Compound  Functional  Interfacial energy [J m-2]
ZrC/6H-SiC(000-1) contact  ML-r²SCAN  1.96